Rough figures, taken from calculations and perturbed at random

- zinc-blende GaSb [F-43m], Ga atom occupying a Sb site next to a Si atom occupying a Sb site: approximate HSE06 binding energy of the complex formed via Ga_Sb(-2) + Si_Sb(-1) → Ga_Sb–Si_Sb(-3) -0.65 eV
- hafnon, HfSiO4, nearest-neighbor pair of a silicon vacancy and titanium on the hafnium site: approximate HSE06 (remark: the host may rearrange around Ti_Hf–v_Si(+1); a lower state of Ti_Hf–v_Si(+1) may be missing; Ti_Hf–v_Si can rearrange into a lower defect) transition level above valence band (+1/-1) 2.22 eV
- α-Al2O3 [R-3c], C on Al's site next to C on Al's site: approximate HSE06 pair binding energy (C_Al(+2) + C_Al(+2) → C_Al–C_Al(+4)) 0.87 eV
- monoclinic HfO2, Ca on Hf's site next to Y on Hf's site: approximate HSE06 binding energy (attraction positive) for Ca_Hf(-2) + Y_Hf(-1) → Ca_Hf–Y_Hf(-3) -0.34 eV
- germanium, B_Ge substitutional defect and Ga on the Ge sublattice side by side: approximate HSE06 charge-neutral pair binding energy -0.44 eV
- h-BN [P63/mmc], complex of an Al atom occupying a B site and B substituting for N: approximate HSE06 (remark: B_N(+1) may not be converged) stabilization energy of the pair in Al_B(0) + B_N(+1) + h⁺ → Al_B–B_N(+2) 2.31 eV
- InGaZnO4 [P2/m], one H atom in an interstitial position as a nearest neighbour of substitutional Sn on the In site, an ordered alloy: approximate HSE06 (remark: at or just beyond a band edge in HSE06) location of ε(+2/0) above the valence band edge 3.63 eV
- cubic Sc2O3 [Ia-3], Al on Sc's site next to Zr on Sc's site: approximate HSE06 binding energy when E_F lies at the host's own trapped hole's level -0.09 eV